Surrogate-model predictions

monoclinic Lu2WO6 (001) on tetragonal CdZnTe2 (112) [zincblende (110)] by ML-estimated r²SCAN+rVV10 => W_sep 0.54 J m⁻²
hexagonal CrSi2 (10-10) on tetragonal HfO2 (100) by ML-estimated r²SCAN+rVV10 => W_sep 1.99 J m⁻²
HfO2 (100) (Pca21) on rhombohedral CdCN2 (01-12) by ML-estimated r²SCAN+rVV10 => W_sep 1.04 J m⁻²
W (110) (Im-3m) on orthorhombic YGe (010) by ML-estimated r²SCAN+rVV10 => W_sep 3.57 J m⁻²
orthorhombic InVO4 (010) on orthorhombic SrGa2Te4 (010) by ML-estimated r²SCAN+rVV10 => W_sep 0.89 J m⁻²
Pm-3n Nb3Pt(100) on Fm-3m Rh(100) by ML-estimated r²SCAN+rVV10 => W_sep 5.9 J m⁻²
hexagonal Nb2GaC (0001) on rhombohedral BiFeO3 (11-20) by ML-estimated r²SCAN+rVV10 (remark: this method failed a lab check: work of separation) => W_sep 3.8 J m⁻²
tetragonal PbTiO3 (100) on orthorhombic Rh2S3 (001) by ML-estimated r²SCAN+rVV10 => W_sep 0.78 J m⁻²
orthorhombic BaGeO3 (001) on orthorhombic TaVO5 (100) by ML-estimated r²SCAN+rVV10 => W_sep 0.29 J m⁻²
Fd-3m LaMg2(100) on P63/mmc Dy(0001) by ML-estimated r²SCAN+rVV10 => W_sep 2.01 J m⁻²
I4/mmm Sr3Ti2O7(001) on I-42d ZnGeAs2(100) by ML-estimated r²SCAN+rVV10 => W_sep 1.07 J m⁻²
hexagonal AlB2 (0001) on tetragonal Co2B (101) by ML-estimated r²SCAN+rVV10 => W_sep 4.37 J m⁻²
tetragonal In (110) on tetragonal Mo2B (211) by ML-estimated r²SCAN+rVV10 => W_sep 2.6 J m⁻²
cubic PdGa (111) on tetragonal LuPO4 (100) by ML-estimated r²SCAN+rVV10 (remark: this method failed a lab check: work of separation) => W_sep 0.65 J m⁻²
Pt3Sn (111)/K-terminated KMgF3 (001) (cubic perovskite structure) interface by ML-estimated r²SCAN+rVV10 (remark: this method failed a lab check: a work of adhesion's change between two substrates) => W_sep 0.39 J m⁻²
cubic Cu (100) on tetragonal NbRu (101) by ML-estimated r²SCAN+rVV10 => W_sep 4.01 J m⁻²
cubic LaSn3 (110) on tetragonal BaTiO3 (100) by ML-estimated r²SCAN+rVV10 (remark: this method failed a lab check: work of separation) => W_sep 1.41 J m⁻²
orthorhombic InBr (010) on orthorhombic ZnSb (001) by ML-estimated r²SCAN+rVV10 => W_sep 0.31 J m⁻²
tetragonal Mo2N (100) on cubic CdS (100) by ML-estimated r²SCAN+rVV10 (remark: this method failed a lab check: work of separation) => W_sep 2.01 J m⁻²
orthorhombic FeAl6 (001) on orthorhombic Cu3PSe4 (010) by ML-estimated r²SCAN+rVV10 (remark: this method failed a lab check: work of separation) => W_sep 1.79 J m⁻²
cubic Ni (110) on cubic ZnGa2O4 (110) by ML-estimated r²SCAN+rVV10 (remark: this method failed a lab check: work of separation) => W_sep 1.82 J m⁻²
hexagonal Nb3Se4 (11-20) on cubic Co2FeAl (111) by ML-estimated r²SCAN+rVV10 => W_sep 2.06 J m⁻²
Ni (111)/Al-terminated Nb2AlC (0001) (211 MAX structure) interface by ML-estimated r²SCAN+rVV10 (remark: this method has passed no lab check, and failed one on pairs that react) => W_sep 4.54 J m⁻²
Ce(001) on LaAlO3(10−14) (rhombohedral perovskite structure) by ML-estimated r²SCAN+rVV10 (remark: this method failed a lab check: a work of adhesion's change between two substrates) => W_sep 2.15 J m⁻²